Estimated by a model fitted to DFT

{"compound": "Ta-terminated TaN (10−12) (tungsten carbide type) covered by Pd (001)", "method": "estimated r2SCAN+rVV10", "remark": "this method has passed no lab check, and failed one on pairs that react", "work of separation [J/m²]": 5}
{"compound": "Fd-3m HfW2(100) on Cmcm ScSi(111)", "method": "estimated r2SCAN+rVV10", "work of separation [J/m²]": 4}
{"compound": "Fm-3m Co2MnSi(111) on Fd-3m NdMg2(111)", "method": "estimated r2SCAN+rVV10", "work of separation [J/m²]": 3.2}
{"compound": "Fm-3m Ir(100) on P6/mmm YB2(10-11)", "method": "estimated r2SCAN+rVV10", "work of separation [J/m²]": 4.5}
{"compound": "Fm-3m Rb2SnCl6(111) on Immm Sr2PdO3(001)", "method": "estimated r2SCAN+rVV10", "work of separation [J/m²]": 0.4}
{"compound": "film of Pt2Si (100) on Hf (10-11)", "method": "estimated r2SCAN+rVV10", "work of separation [J/m²]": 4.6}
{"compound": "Re(0001) on ZrSiO4(100) (zircon structure)", "method": "estimated r2SCAN+rVV10", "remark": "this method failed a lab check: a work of adhesion's change between two substrates", "work of separation [J/m²]": 1}
{"compound": "film of ZrS2 (0001) on MgSe2 (110)", "method": "estimated r2SCAN+rVV10", "work of separation [J/m²]": 0.3}
{"compound": "film of CaTi2O4 (001) on NiAs (10-10)", "method": "estimated r2SCAN+rVV10", "work of separation [J/m²]": 1.8}
{"compound": "film of Nd (0001) on YRh2 (100)", "method": "estimated r2SCAN+rVV10", "work of separation [J/m²]": 3}
{"compound": "film of IrF3 (01-12) on AlN (10-10)", "method": "estimated r2SCAN+rVV10", "work of separation [J/m²]": 1.8}
{"compound": "film of Cr5B3 (001) on AlAs (100)", "method": "estimated r2SCAN+rVV10", "remark": "this method failed a lab check: work of separation", "work of separation [J/m²]": 4.1}